Surrogate-model predictions

ML-r²SCAN+rVV10 predicts that tetragonal PdHg (110) grown on trigonal CaZn2As2 (10-11) (remark: this method failed a lab check: work of separation) has a work of separation of 0.96 J/m².

ML-r²SCAN+rVV10 predicts that P63/mmc NbSe2(0001) on P63/mcm Y5Ge3(10-10) has a work of separation of 2.44 J/m².

ML-r²SCAN+rVV10 gives cubic Yb (100) grown on hexagonal TaSi2 (10-11) a work of separation of 2.36 J/m².

ML-r²SCAN+rVV10 gives orthorhombic CaTiO3 (010) grown on hexagonal SrAgP (10-10) a work of separation of 0.69 J/m².